Estimates for ideal, clean interfaces

With ML-r2SCAN+rVV10, we obtain for La₂BiO₂ (101) [I4/mmm] covered by CoPt (001) [P4/mmm] a work of separation W_sep of 2.09 J m⁻².
Calculations on Zr₅Al₃C (10-10) [P6₃/mcm] covered by Zr₃AlN (010) [Cmcm] with ML-r2SCAN+rVV10 yield a work of separation W_sep of 3.65 J m⁻².
With ML-r2SCAN+rVV10, we obtain for ZrO₂ (001) [P4₂/nmc] covered by YRh₂ (110) [Fd-3m] (remark: this method failed a lab check: work of separation) a work of separation W_sep of 2.02 J m⁻².
Calculations on F-43m InAs(110) on P2/c ScNbO4(110) with ML-r2SCAN+rVV10 yield a work of separation W_sep of 0.47 J m⁻².
Calculations on MgMoN₂ (0001) [P6₃/mmc] covered by BaAg₅ (0001) [P6/mmm] with ML-r2SCAN+rVV10 (remark: this method failed a lab check: work of separation) yield a work of separation W_sep of 2.07 J m⁻².
With ML-r2SCAN+rVV10, we obtain for BaZrN₂ (001) [P4/nmm] covered by ZnSe (110) [F-43m] a work of separation W_sep of 0.56 J m⁻².
Calculations on the interface between Al₃Sc (111) and Sr-terminated SrVO₃ (001) (cubic perovskite structure) with ML-r2SCAN+rVV10 (remark: this method has passed no lab check, and failed one on pairs that react) yield a work of separation W_sep of 0.91 J m⁻².
Calculations on Bi₂Al₄O₉ (010) [Pbam] covered by Pd₃Sn (110) [Pm-3m] with ML-r2SCAN+rVV10 (remark: this method failed a lab check: work of separation) yield a work of separation W_sep of 1.02 J m⁻².
Calculations on BaH₂ (001) [Pnma] covered by CaSe (100) [Fm-3m] with ML-r2SCAN+rVV10 yield a work of separation W_sep of 0.51 J m⁻².
With ML-r2SCAN+rVV10, we obtain for GaF₃ (01-12) [R-3c] covered by FeSn (20-21) [P6/mmm] (remark: this method failed a lab check: work of separation) a work of separation W_sep of 0.57 J m⁻².
Calculations on MnF₂ (110) [P4₂/mnm] covered by HgF₂ (110) [Fm-3m] with ML-r2SCAN+rVV10 yield a work of separation W_sep of 0.83 J m⁻².
Calculations on KF (100) [Fm-3m] covered by Ni₃Si (110) [Pm-3m] with ML-r2SCAN+rVV10 (remark: this method failed a lab check: work of separation) yield a work of separation W_sep of 0.5 J m⁻².
Calculations on B₂O₃ (01-11) [P3₁21] covered by SrSe (100) [Fm-3m] with ML-r2SCAN+rVV10 yield a work of separation W_sep of 0.54 J m⁻².
Calculations on Pm-3m ZrIr3(111) on P63/mmc Nb2GaC(0001) with ML-r2SCAN+rVV10 yield a work of separation W_sep of 5.61 J m⁻².
With ML-r2SCAN+rVV10, we obtain for Te₃SeO₈ (001) [P-1] covered by CuS (0001) [P6₃/mmc] (remark: this method failed a lab check: work of separation) a work of separation W_sep of 0.49 J m⁻².
Calculations on Ta₂Ni (101) [I4/mcm] covered by Cr₅B₃ (101) [I4/mcm] with ML-r2SCAN+rVV10 yield a work of separation W_sep of 5.77 J m⁻².
With ML-r2SCAN+rVV10, we obtain for the interface between Pt (001) and Ti-terminated Ti₃SiC₂ (0001) (312 MAX structure) (remark: this method has passed no lab check, and failed one on pairs that react) a work of separation W_sep of 6.78 J m⁻².
With ML-r2SCAN+rVV10, we obtain for Ca₃BiN (100) [Pm-3m] covered by BeSiN₂ (010) [Pna2₁] a work of separation W_sep of 2.09 J m⁻².
Calculations on InNbO₄ (010) [P2/c] covered by AlTi₄N₃ (0001) [P6₃/mmc] with ML-r2SCAN+rVV10 (remark: this method failed a lab check: work of separation) yield a work of separation W_sep of 3.59 J m⁻².
Calculations on I-43d Cu15Si4(110) on Pm-3m LaZn(110) with ML-r2SCAN+rVV10 yield a work of separation W_sep of 2.75 J m⁻².
With ML-r2SCAN+rVV10, we obtain for In (001) [I4/mmm] covered by Gd₂BiO₂ (101) [I4/mmm] a work of separation W_sep of 0.81 J m⁻².
Calculations on RbNdS₂ (10-14) [R-3m] covered by InGaSb₂ (100) [P-4m2] [zincblende (110)] with ML-r2SCAN+rVV10 yield a work of separation W_sep of 0.4 J m⁻².
Calculations on ZnGa₂O₄ (100) [Fd-3m] covered by TiCoSb (100) [F-43m] with ML-r2SCAN+rVV10 yield a work of separation W_sep of 2.75 J m⁻².
With ML-r2SCAN+rVV10, we obtain for P-3m1 CaI2(0001) on P-3m1 La2O2S(01-11) a work of separation W_sep of 0.23 J m⁻².